Machine-learning estimates for materials that may not exist (not calculations):

formula & space group & functional & result \\
\hline
RbCeInS4 & P21 & ML-r²SCAN+rVV10 shifted to the HSE06 gap & optical anisotropy Δn in the long-wavelength limit 0.250 \\
Br$_2$H$_8$Si$_7$O$_{15}$ & #15 & ML-r²SCAN + spin-orbit coupling & conduction-band spin-splitting coefficient α 0.0000 eV Å \\
CaAgSbTe3 & P21/m & ML-r²SCAN+rVV10 & single-crystal elastic constant C12 25 GPa \\
intermetallic Sr$_2$CaAgPt$_8$ & #166 & ML-r²SCAN & Q$_{LSP}$ (−ε′/ε″) at 633 nm 0.35 \\
SrCoRuP2 & I-4m2 & ML-r²SCAN & smallest principal plasma frequency 2.83 eV \\
La$_2$SnO (lanthanum tin oxide) & #62 & ML-r²SCAN & Debye characteristic temperature 223 K \\
intermetallic MnBi$_2$ & #58 & ML-r²SCAN+rVV10 & reflectivity at 450 nm 60.8 % \\
LaNbO$_4$ (lanthanum niobium oxide) & #15 & ML-r²SCAN & integrated molar absorption coefficient of the strongest IR band 1652 km/mol \\
Sr$_8$As$_2$S$_5$ & #19 & ML-r²SCAN+rVV10 & cohesive energy of the solid 4.51 eV/atom \\
intermetallic IrCu$_6$Al$_6$ & #71 & ML-r²SCAN & universal anisotropy index A^U 0.31 \\
Ca$_4$Te$_3$Se & #160 & ML-r²SCAN+rVV10 & m$_n$* parallel to the (001) plane 0.78 mₑ \\
Rb$_2$CaSn$_2$Te$_4$ (rubidium calcium tin telluride) & #12 & ML-r²SCAN+rVV10 & predicted SOC-corrected minimum direct gap 0.82 eV \\
VTh$_2$N$_3$ (vanadium thorium nitride) & #71 & ML-r²SCAN & ρ 10.8 g cm⁻³ \\
BaRh$_2$P (barium rhodium phosphide) & #119 & ML-r²SCAN+rVV10 & bulk modulus (K) 93 GPa \\
LaPd4Si2 & P42/mnm & ML-r²SCAN & imaginary dielectric function ε$_2$ (interband only) at 0.5 eV 71 \\
intermetallic LaIrIn$_2$ & #63 & ML-PBEsol & Young's modulus E 80 GPa \\